Properties predicted by machine learning for real and hypothetical materials (not simulated directly):

Task: estimate the ML-r²SCAN+rVV10 result for Y4SiTeSe2 [P2/m].
Answer: vibrational Helmholtz energy A_vib at 298 K -29 meV/atom

Task: estimate the ML-r2SCAN meta-GGA result for tetragonal N11Si6Y3 [P4bm].
Answer: vibrational Helmholtz energy A_vib at 298 K 81 meV/atom

Q: What does ML-r2SCAN meta-GGA give for cubic Hf6Zn23 [Fm-3m]?
A: The vibrational Helmholtz energy A_vib at 298 K is -33 meV/atom.

Task: estimate the ML-r2SCAN meta-GGA result for triclinic Cu2Fe2Nb2O14Rh3 [P-1].
Answer: vibrational Helmholtz energy A_vib at 298 K 43 meV/atom

Q: What does ML-r2SCAN meta-GGA give for Cu3Ge2As3Se2O4 [Pc]?
A: The vibrational Helmholtz energy A_vib at 298 K is -6 meV/atom.

Task: estimate the ML-r²SCAN+U result for trigonal AsCr2F7O4Y [P-3m1].
Answer: vibrational Helmholtz energy A_vib at 298 K 36 meV/atom

Q: What does ML-r²SCAN+rVV10 give for Sn3O2(SO3) [Cmc21]?
A: The vibrational Helmholtz energy A_vib at 298 K is 28 meV/atom.

Q: What does ML-r2SCAN meta-GGA give for Ba2RaGa3O7 [Cc]?
A: The vibrational Helmholtz energy A_vib at 298 K is 10 meV/atom.

Task: estimate the ML-r2SCAN meta-GGA result for tetragonal Ag2S4TiZn [I-4].
Answer: vibrational Helmholtz energy A_vib at 298 K -25 meV/atom

Q: What does ML-r²SCAN+rVV10 give for orthorhombic silicon phosphide [Cmc21]?
A: The vibrational Helmholtz energy A_vib at 298 K is 32 meV/atom.

Q: What does ML-r2SCAN meta-GGA give for tetragonal Au2Cl8Hg [P4/mcc]?
A: The vibrational Helmholtz energy A_vib at 298 K is -39 meV/atom.

Q: What does ML-r2SCAN meta-GGA give for triclinic B6O12Sr2Zn [P-1]?
A: The vibrational Helmholtz energy A_vib at 298 K is 86 meV/atom.

Task: estimate the ML-r2SCAN meta-GGA result for ScO2H [R-3m].
Answer: vibrational Helmholtz energy A_vib at 298 K 111 meV/atom

Task: estimate the ML-r2SCAN meta-GGA result for hexagonal CoP2Zr2 [P63/mmc].
Answer: vibrational Helmholtz energy A_vib at 298 K 8 meV/atom

Q: What does ML-r²SCAN+U give for rhombohedral lithium chromium oxide [R-3m]?
A: The vibrational Helmholtz energy A_vib at 298 K is 58 meV/atom.

Q: What does ML-r²SCAN+U give for tetragonal aluminum antimonate [I41md]?
A: The vibrational Helmholtz energy A_vib at 298 K is 68 meV/atom.

Q: What does ML-r²SCAN+rVV10 give for trigonal Ca3CdLa6Mg4S17 [P31m]?
A: The vibrational Helmholtz energy A_vib at 298 K is -13 meV/atom.

Q: What does ML-r2SCAN meta-GGA give for InIr [P4/mmm]?
A: The vibrational Helmholtz energy A_vib at 298 K is -42 meV/atom.

Task: estimate the ML-r2SCAN meta-GGA result for hexagonal AgMn2 [P-62m].
Answer: vibrational Helmholtz energy A_vib at 298 K -31 meV/atom

Q: What does ML-r2SCAN meta-GGA give for PdSnTeO6 [P-31c]?
A: The vibrational Helmholtz energy A_vib at 298 K is 44 meV/atom.

Q: What does ML-r²SCAN+rVV10 give for monoclinic BK2NaP2 [C2/m]?
A: The vibrational Helmholtz energy A_vib at 298 K is -13 meV/atom.

Task: estimate the ML-r²SCAN+rVV10 result for Sc5Bi4Se [R-3m].
Answer: vibrational Helmholtz energy A_vib at 298 K -41 meV/atom

Task: estimate the ML-r2SCAN meta-GGA result for orthorhombic Ag2S2Se2SiZn [Fmm2].
Answer: vibrational Helmholtz energy A_vib at 298 K -28 meV/atom

Task: estimate the ML-r2SCAN meta-GGA result for Na2LiGaAs2 [Cmce].
Answer: vibrational Helmholtz energy A_vib at 298 K -19 meV/atom